Approximate values from a learned model

When Ca2CuAu3 (Fmmm, orthorhombic) is calculated with ML-DFT-r2SCAN, the Fermi velocity v_F (rms) is 8 ×10⁵ m/s.
When Mn2GaBi (Cmcm, orthorhombic) is calculated with ML-DFT-r2SCAN, the Fermi velocity v_F (rms) is 5.1 ×10⁵ m/s.
When Ti3AuPt2 (P4/mmm) is calculated with ML-DFT-r2SCAN, the Fermi velocity v_F (rms) is 4.6 ×10⁵ m/s.
When Tb2Sc2In5Co4Pt (P63/mmc, hexagonal) is calculated with ML-DFT-r2SCAN, the Fermi velocity v_F (rms) is 2.3 ×10⁵ m/s.
We ran ML-DFT-r2SCAN on Ca2La6PtAu (P-6m2, hexagonal) and found that its Fermi velocity v_F (rms) is 2.2 ×10⁵ m/s.
We ran ML-DFT-r2SCAN on La2FeIrGa4 (Amm2, orthorhombic) and found that its Fermi velocity v_F (rms) is 3.0 ×10⁵ m/s.
When Pt5Ru4Ag (P4/mmm, tetragonal) is calculated with ML-DFT-r2SCAN, the Fermi velocity v_F (rms) is 4.8 ×10⁵ m/s.
When La3Sc2Ta2Ti10Au15 (P-62m, hexagonal) is calculated with ML-DFT-r2SCAN, the Fermi velocity v_F (rms) is 2.3 ×10⁵ m/s.